# Estimates from a network trained on simulations for known or invented materials (not simulated directly)

ML-r²SCAN with HSE06 band edges run on LuVO4 (lutetium vanadate) [I41/a, tetragonal], iridium incorporated on the vanadium sublattice (remark: further charges may be stable) finished: (-/0) acceptor level above the valence band = 3.02 eV
ML-DD-RSH-CAM run on MgZnSeTe [R3m], Zn vacancy (remark: further charges may be stable) finished: (-/0) acceptor level above the valence band = 0.84 eV
ML-DD-RSH-CAM run on B1 beryllium monoxide, magnesium incorporated on the beryllium sublattice (remark: further charges may be stable) finished: (-/0) acceptor level above the valence band = 8.38 eV
ML-HSE06 hybrid DFT run on MgSiAsP [Cc], Al on Si's site (remark: further charges may be stable) finished: (-/0) acceptor level above the valence band = 0.08 eV
ML-r²SCAN with HSE06 band edges run on HfTiO4 [I41/a], Al on Ti's site (remark: further charges may be stable) finished: (-/0) acceptor level above the valence band = 0.90 eV
ML-DD-RSH-CAM run on GeS2 (germanium disulphide) [I-42d, tetragonal], phosphorus incorporated on the sulfur sublattice (remark: further charges may be stable) finished: (-/0) acceptor level above the valence band = 2.32 eV
ML-HSE06 hybrid DFT run on InGa7N8 [Cm], Mn on In's site (remark: further charges may be stable) finished: (-/0) acceptor level above the valence band = 1.66 eV
ML-HSE06 hybrid DFT run on NaCuZrSeS2 [Cmcm], Cu on S's site (remark: further charges may be stable) finished: (-/0) acceptor level above the valence band = 1.03 eV
ML-HSE06 hybrid DFT run on CsTaAc2O6 [Pmn21, orthorhombic], molybdenum incorporated on the tantalum sublattice (remark: further charges may be stable) finished: (-/0) acceptor level above the valence band = 3.94 eV
ML-r²SCAN with HSE06 band edges run on CuSc2NaSe4 [I-42m], Cu on Sc's site (remark: further charges may be stable) finished: (-/0) acceptor level above the valence band = 0.59 eV
ML-r²SCAN+rVV10 with HSE06 band edges run on K2Te3 (dipotassium tritelluride) [I41md, tetragonal], tellurium-site vacancy (remark: further charges may be stable) finished: (-/0) acceptor level above the valence band = 0.98 eV
ML-DD-RSH-CAM run on Cr4SiSe8 [F-43m], P on Si's site (remark: further charges may be stable) finished: (-/0) acceptor level above the valence band = 0.98 eV
ML-HSE06 hybrid DFT run on Mg7SnTe8 [F-43m, cubic], lithium incorporated on the tin sublattice (remark: further charges may be stable) finished: (-/0) acceptor level above the valence band = 0.30 eV
ML-DD-RSH-CAM run on SrSeO3 (strontium selenite) [P21/m, monoclinic], lithium incorporated on the strontium sublattice (remark: further charges may be stable) finished: (-/0) acceptor level above the valence band = 1.62 eV
ML-HSE06 hybrid DFT run on Ra3P6O6N8 [P-3, trigonal], nitrogen-on-oxygen antisite (remark: further charges may be stable) finished: (-/0) acceptor level above the valence band = 1.34 eV
ML-r²SCAN+rVV10 with HSE06 band edges run on Ga2AlSb3 [I-4m2, tetragonal], nickel incorporated on the antimony sublattice (remark: further charges may be stable) finished: (-/0) acceptor level above the valence band = 0.16 eV